Surrogate-model predictions

[ML-estimated HSE06] wurtzite aluminum nitride, hafnium atom occupying an aluminum lattice site adjacent to an indium atom occupying an aluminum lattice site: pairing energy (neutral defects, isolated defects minus complex) = 0.14 eV
[ML-estimated HSE06] ferroelectric orthorhombic hafnium oxide, arsenic atom occupying an oxygen lattice site adjacent to a lanthanum atom occupying a hafnium lattice site: pairing energy ((As_O-La_Hf)^+2 formed from As_O^+3 + La_Hf^-1, isolated defects minus complex) = 1.03 eV
[ML-HSE06] rutile tin dioxide in P4_2/mnm, tetragonal, lanthanum atom occupying a tin lattice site adjacent to a chromium interstitial: pairing energy (neutral defects, isolated defects minus complex) = 2.86 eV
[surrogate HSE06] α-alumina, hafnium atom occupying an aluminum lattice site adjacent to a nitrogen interstitial: pairing energy ((Hf_Al-N_i)^0 formed from Hf_Al^+1 + N_i^-1, isolated defects minus complex) = 1.5 eV
[surrogate HSE06] rhombohedral lanthanum aluminate in R-3c, rhombohedral, germanium atom occupying an aluminum lattice site adjacent to a lutetium atom occupying a lanthanum lattice site: pairing energy ((Ge_Al-Lu_La)^0 formed from Ge_Al^0 + Lu_La^0, isolated defects minus complex) = 0.03 eV
[ML-HSE06] diamond cubic Si in Fd-3m, interstitial Cr next to interstitial Cu: pairing energy (neutral defects, isolated defects minus complex) = 0.66 eV
[ML-predicted HSE06] alpha-quartz silica in P3_221, trigonal, arsenic atom occupying a silicon lattice site adjacent to a copper atom occupying a silicon lattice site: pairing energy ((As_Si-Cu_Si)^-2 formed from As_Si^0 + Cu_Si^-2, isolated defects minus complex) = 2.47 eV
[ML-HSE06] monoclinic ZrO2 in P21/c, Mg on Zr's site next to Y on Zr's site: pairing energy (Fermi level at the conduction band minimum, isolated defects minus complex) = -0.25 eV